Output of a DFT surrogate.

Within ML-r2SCAN+rVV10 with HSE06 band edges, a Zn (0001) contact to monolayer PtS2 (remark: this method failed a lab check) is found to have a φBn of 0.66 eV.
triclinic Sr6V4P2O21 (P-1) was studied in ML-r²SCAN, where its low-frequency dielectric constant equals 12.3.
A dilute S solute in Ga (I41/amd) was studied in ML-r²SCAN, where its enthalpy of solution from the pure element equals 0.46 eV.
SrPd3O4 (P2/m) was studied in ML-HSE06, where its predicted bandgap energy equals 1.08 eV.
Within ML-HSE06, the (10-11) facet of hexagonal lithium phosphide Li3P (P63/mmc) (from the bulk band edges) is found to have a valence band maximum below the vacuum level of 3.24 eV.
Within ML-r2SCAN+rVV10, the Ca-terminated orthorhombic perovskite-structured CaZrO3 (010)/Al3Sc (111) interface (remark: this method failed a lab check) is found to have a W_sep of 1.17 J/m^2.
Within ML-r2SCAN+rVV10, monoclinic C14H8S2 (P21/c) (for T = 300 K) is found to have an isotopically pure κph of 2.09 W/(m·K).
Zn and Pt on each other's sites in Pt2AgZn (P3m1) (charge: 0) was studied in ML-r²SCAN, where its energy required to interchange two atoms on nearby lattice sites equals 0.57 eV.